Estimates for ideal, clean interfaces

| compound | theory | work of separation [J m-2] |
|---|---|---|
| tetragonal Ti$_{2}$N(110) on a cubic Ca(111) substrate | ML-estimated r2SCAN+rVV10 | 1.83 |